Machine-learning estimates, not calculations

ML-predicted r2SCAN+rVV10 run on Pm-3m RuAl(111) on Cmcm HfSi2(010) finished: work of separation W_sep = 5.81 J/m^2
ML-predicted r2SCAN+rVV10 run on niobium (100)/ZrGeTe4 (010) junction (remark: this method failed a lab check: work of separation) finished: work of separation W_sep = 2.62 J/m^2
ML-predicted r2SCAN+rVV10 run on iridium (100)/cobalt digermanide (111) junction finished: work of separation W_sep = 4.51 J/m^2
ML-predicted r2SCAN+rVV10 run on lead iodide (0001) [4H polytype]/aluminum arsenide (111)A junction finished: work of separation W_sep = 0.48 J/m^2
ML-predicted r2SCAN+rVV10 run on Fd-3m LuRh2(100) on C2/c BiVO4(010) (remark: this method failed a lab check: work of separation) finished: work of separation W_sep = 2.23 J/m^2
ML-predicted r2SCAN+rVV10 run on beryllium telluride (110)/cubic zinc sulfide (110) junction finished: work of separation W_sep = 1.37 J/m^2
ML-predicted r2SCAN+rVV10 run on tin telluride (111)/boron phosphide (110) junction finished: work of separation W_sep = 0.86 J/m^2
ML-predicted r2SCAN+rVV10 run on PrCd (111)/aluminum (100) junction finished: work of separation W_sep = 1.89 J/m^2
ML-predicted r2SCAN+rVV10 run on YPd3 (100)/ZrMo2 (100) junction finished: work of separation W_sep = 4.27 J/m^2
ML-predicted r2SCAN+rVV10 run on erbium arsenide (100)/Ta2GaC (0001) junction finished: work of separation W_sep = 2.68 J/m^2
ML-predicted r2SCAN+rVV10 run on PdCoO2 (01-12)/potassium triselenide (110) junction (remark: this method failed a lab check: work of separation) finished: work of separation W_sep = 0.83 J/m^2
ML-predicted r2SCAN+rVV10 run on ditantalum nitride (11-2-1)/germanium selenide (100) junction (remark: this method failed a lab check: work of separation) finished: work of separation W_sep = 2 J/m^2